In$_{0.875}$Ga$_{0.125}$As–Al$_{0.25}$Ga$_{0.75}$As heterointerface, pseudomorphic on GaSb(001) | ML-HSE06 + spin-orbit coupling (remark: this method failed a lab check) | hole barrier from the first layer into the second -0.17 eV
Al$_{0.1875}$Ga$_{0.8125}$As$_{0.25}$Sb$_{0.75}$–GaAs$_{0.75}$P$_{0.25}$ heterointerface, pseudomorphic on GaAs(001) | ML-HSE06 + spin-orbit coupling (remark: this method failed a lab check) | hole barrier from the first layer into the second 0.92 eV
In$_{0.6875}$Ga$_{0.3125}$As$_{0.25}$P$_{0.75}$–Al$_{0.5}$Ga$_{0.5}$As heterointerface, pseudomorphic on In$_{0.875}$Ga$_{0.125}$P(001) | ML-HSE06 + spin-orbit coupling (remark: this method failed a lab check) | hole barrier from the first layer into the second -0.14 eV
Zn$_{0.25}$Cd$_{0.5}$Mg$_{0.25}$Se–In$_{0.6875}$Ga$_{0.3125}$As$_{0.5625}$P$_{0.4375}$ heterointerface, pseudomorphic on InAs(110) | ML-HSE06 + spin-orbit coupling (remark: this method failed a lab check) | hole barrier from the first layer into the second -0.95 eV
ZnS$_{0.4375}$Te$_{0.5625}$–GaSb heterointerface, pseudomorphic on GaAs(001) | ML-HSE06 + spin-orbit coupling (remark: this method failed a lab check) | hole barrier from the first layer into the second -1.37 eV
In$_{0.3125}$Ga$_{0.6875}$As$_{0.375}$Sb$_{0.625}$–In$_{0.1875}$Ga$_{0.8125}$As$_{0.5}$Sb$_{0.5}$ heterointerface, pseudomorphic on GaAs(001) | ML-HSE06 + spin-orbit coupling (remark: this method failed a lab check) | hole barrier from the first layer into the second 0.20 eV
Zn0.625Mg0.375S0.9375Te0.0625/AlAs0.8125P0.1875 on InP(001) | ML-HSE06 + spin-orbit coupling (remark: this method failed a lab check) | hole barrier from the first layer into the second -0.78 eV
In$_{0.625}$Ga$_{0.375}$As–Al$_{0.375}$Ga$_{0.625}$Sb heterointerface, pseudomorphic on GaSb(001) | ML-HSE06 + spin-orbit coupling (remark: this method failed a lab check) | hole barrier from the first layer into the second -0.29 eV
GaSb–In$_{0.5}$Al$_{0.5}$Sb heterointerface, pseudomorphic on InSb(110) | ML-HSE06 + spin-orbit coupling (remark: this method failed a lab check) | hole barrier from the first layer into the second 0.34 eV
Cd$_{0.6875}$Mg$_{0.3125}$Se–InAs$_{0.1875}$P$_{0.8125}$ heterointerface, pseudomorphic on InP(001) | ML-HSE06 + spin-orbit coupling (remark: this method failed a lab check) | hole barrier from the first layer into the second -0.66 eV
Hg0.5625Mg0.4375S/MgS0.9375Se0.0625 on Ge(110) | ML-HSE06 + spin-orbit coupling (remark: this method failed a lab check) | hole barrier from the first layer into the second 0.97 eV
ZnSe–In$_{0.75}$Ga$_{0.25}$P heterointerface, pseudomorphic on Al$_{0.0625}$Ga$_{0.9375}$As(001) | ML-HSE06 + spin-orbit coupling (remark: this method failed a lab check) | hole barrier from the first layer into the second -0.49 eV
Al$_{0.25}$Ga$_{0.75}$As$_{0.75}$P$_{0.25}$–In$_{0.125}$Ga$_{0.875}$As$_{0.6875}$Sb$_{0.3125}$ heterointerface, pseudomorphic on GaAs(001) | ML-HSE06 + spin-orbit coupling (remark: this method failed a lab check) | hole barrier from the first layer into the second -0.75 eV
ZnS0.3125Te0.6875/Al0.25Ga0.75As on GaAs(001) | ML-HSE06 + spin-orbit coupling (remark: this method failed a lab check) | hole barrier from the first layer into the second 0.10 eV
InAs$_{0.9375}$P$_{0.0625}$–In$_{0.625}$Ga$_{0.375}$As heterointerface, pseudomorphic on InAs(001) | ML-HSE06 + spin-orbit coupling (remark: this method failed a lab check) | hole barrier from the first layer into the second -0.14 eV
In$_{0.4375}$Ga$_{0.5625}$As–In$_{0.9375}$Al$_{0.0625}$As$_{0.25}$P$_{0.75}$ heterointerface, pseudomorphic on In$_{0.625}$Al$_{0.375}$As(001) | ML-HSE06 + spin-orbit coupling (remark: this method failed a lab check) | hole barrier from the first layer into the second 0.37 eV
InAs–In$_{0.25}$Al$_{0.6875}$Ga$_{0.0625}$As heterointerface, pseudomorphic on GaSb(001) | ML-HSE06 + spin-orbit coupling (remark: this method failed a lab check) | hole barrier from the first layer into the second 0.08 eV
In$_{0.8125}$Ga$_{0.1875}$As$_{0.4375}$Sb$_{0.5625}$–Zn$_{0.875}$Cd$_{0.125}$S$_{0.5}$Te$_{0.5}$ heterointerface, pseudomorphic on GaAs$_{0.3125}$Sb$_{0.6875}$(110) | ML-HSE06 + spin-orbit coupling (remark: this method failed a lab check) | hole barrier from the first layer into the second 1.14 eV
AlSb–In$_{0.3125}$Al$_{0.6875}$As$_{0.875}$P$_{0.125}$ heterointerface, pseudomorphic on InP(001) | ML-HSE06 + spin-orbit coupling (remark: this method failed a lab check) | hole barrier from the first layer into the second 0.78 eV
Zn0.5Cd0.5Se/GaAs0.9375P0.0625 on AlSb(001) | ML-HSE06 + spin-orbit coupling (remark: this method failed a lab check) | hole barrier from the first layer into the second -0.95 eV
GaAs–Al$_{0.1875}$Ga$_{0.8125}$As heterointerface, pseudomorphic on InP(110) | ML-HSE06 + spin-orbit coupling (remark: this method failed a lab check) | hole barrier from the first layer into the second 0.11 eV
ZnTe–In$_{0.0625}$Ga$_{0.9375}$N$_{0.125}$Sb$_{0.875}$ heterointerface, pseudomorphic on InP(001) | ML-HSE06 + spin-orbit coupling (remark: this method failed a lab check) | hole barrier from the first layer into the second -0.72 eV
GaAs–InAs$_{0.125}$P$_{0.875}$ heterointerface, pseudomorphic on GaAs$_{0.4375}$P$_{0.5625}$(001) | ML-HSE06 + spin-orbit coupling (remark: this method failed a lab check) | hole barrier from the first layer into the second 0.19 eV
In0.3125Al0.4375Ga0.25N/Al0.375Ga0.625N on GaN(0001) | ML-HSE06 + spin-orbit coupling (remark: this method failed a lab check) | hole barrier from the first layer into the second 0.36 eV